Calculated results with some random noise added

GeO2, Ga in interstitial configuration in the +3 charge state, rutile
functional: approximate r2SCAN
migration barrier (along [0 0 1]): 0.27 eV

MgO, +4 state of Hf_int, rock-salt
functional: approximate r2SCAN
remark: 1 of the search's elastic bands or relaxations gave no result, which could hide a lower path; r2SCAN's barrier changed by +1.18 eV from the smaller supercell to the larger, so it may not be converged in the cell's size; In r2SCAN another form that isn't compact lies up to 0.4 eV below the one that the barrier counts from
diffusion barrier (in all three dimensions): 4.03 eV

La2O3 in P-3m1, Zn migration by the interstitial mechanism, hexagonal, charge +2
functional: approximate HSE06
remark: The lowest form's or the saddle's largest moves, in the smaller cell and then in HSE06, add up to over 0.8 Å, so HSE06's value is less sure
energy barrier for diffusion (excluding formation) (within the (0 0 1) plane): 0.2 eV

Y2O3 in Ia-3, mobile interstitial N with charge -3, bixbyite
functional: approximate r2SCAN
remark: In r2SCAN a form with the displaced host atom further from the guest, or the host further rearranged, lies up to 0.3 eV below the lowest compact form
kinetic barrier to long-range diffusion (in all three dimensions): 2.54 eV

Al2O3, diffusing Li interstitials, q = +1, corundum
functional: approximate r2SCAN
migration enthalpy (within the (0 0 1) plane): 2.25 eV

YOF in R-3m, interstitial Ru atom with charge +1, rhombohedral, unpaired electrons: 1
functional: approximate HSE06
remark: The lowest form's or the saddle's largest moves, in the smaller cell and then in HSE06, add up to over 0.8 Å, so HSE06's value is less sure
activation energy for migration (within the (0 0 1) plane): 3.31 eV

zinc-blende ZnSe, diffusing Si interstitials in the +2 charge state
functional: approximate r2SCAN
kinetic barrier to long-range diffusion (in all three dimensions): 0.55 eV

ZrO2 in P21/c, monoclinic, vanadium hopping between interstitial positions, monoclinic, 2+ charge state, unpaired electrons: 3
functional: approximate hybrid DFT (HSE06)
migration energy (E_m) parallel to [1 0 1]: 2.28 eV

Y3Al5O12, Cl(i) in the +1 charge state, garnet
functional: approximate r2SCAN
long-range migration barrier (in all three dimensions): 1.38 eV

Si2N2O in Cmc21, S_int carrying total charge 0, orthorhombic
functional: approximate HSE06
kinetic barrier to long-range diffusion (along [0 0 1]): 0.68 eV

InP in F-43m, migration of interstitial Mg, zinc-blende, charge +2
functional: approximate r2SCAN
hopping barrier for long-range diffusion (in all three dimensions): 0.95 eV

NiSi in Pnma, interstitial F diffusion, orthorhombic
functional: approximate r2SCAN
migration barrier (along [0 1 0]): 0.91 eV

HfO2, -4 state of the Zr_Hf-V_Hf pair, monoclinic
functional: approximate r2SCAN
energy barrier for diffusion (excluding formation) (along [0 0 1]): 3.56 eV

zinc-blende ZnTe, P_Te-V_Te pair with charge +1
functional: approximate r2SCAN
diffusion barrier (in all three dimensions): 2 eV

GaAs in F-43m, P in interstitial configuration [+1], zinc-blende
functional: approximate r2SCAN
energy barrier for diffusion (excluding formation) (in all three dimensions): 0.33 eV

MoS2 in P63/mmc, S-site O with an adjacent S vacancy [0], bulk 2H
functional: approximate HSE06
remark: At the highest saddle the closed shell isn't the lowest electronic state; If the spin changes on the way, to 2 unpaired electrons, the barrier in r2SCAN could be as low as 2.74 eV; If the spin changes on the way, to 2 unpaired electrons, the barrier in HSE06 could be as low as 2.54 eV
migration barrier (within the (0 0 1) plane): 2.73 eV